Estimated by a model fitted to DFT

Task: estimate the ML-HSE06 result for a Be substitutional on Hf complexed with a Mg substitutional on Hf in baddeleyite-type hafnium oxide (remark: shallow levels aren't counted).
Answer: (+1/0) CTL above the VBM 0.56 eV

Q: What does ML-predicted HSE06 give for interstitial C next to interstitial K in theta-Al2O3 (space group C2/m) (remark: shallow levels aren't counted)?
A: The (0/−1) CTL above the VBM is 4.5 eV.

Task: estimate the ML-predicted HSE06 result for an As substitutional on O complexed with a La substitutional on Y in cubic yttrium oxide (space group Ia-3, #206) (remark: shallow levels aren't counted).
Answer: (+2/+1) CTL above the VBM 2.04 eV

Task: estimate the ML-predicted HSE06 result for a S substitutional on O complexed with a F interstitial in α-quartz silica (space group P3221, #154) (remark: shallow levels aren't counted).
Answer: (+3/+2) CTL above the VBM 0.12 eV

Q: What does ML-HSE06 give for a Cd substitutional on Zr complexed with a Ni interstitial in baddeleyite (zirconia) (remark: shallow levels aren't counted)?
A: The (+1/0) CTL above the VBM is 1.31 eV.

Task: estimate the surrogate HSE06 result for a Sb substitutional on B complexed with an Y substitutional on B in c-boron nitride (remark: shallow levels aren't counted).
Answer: (+1/0) CTL above the VBM 3.8 eV